Surrogate-model predictions (not first-principles results)

ML-DFT (r2SCAN) predicts that Ti8Ga7GeW4C6 (C2/c) has a shear modulus G of 112 GPa. ML-DFT (r2SCAN) predicts that the (110) surface of Mn2NbCu8O13 (F-43m) has a γ_surf of 0.78 J/m². ML-r2SCAN+rVV10 predicts that amorphous Fe71Ti22Hf7 oxide (remark: a learned potential made the glass) has a Young's modulus E of 111 GPa. ML-hybrid DFT (HSE06) gives a native Si interstitial (Si_i) in zinc silicon nitride (Pna21, No. 33) (remark: further charges may be stable) an ε(0/−) − Ev of 3.77 eV.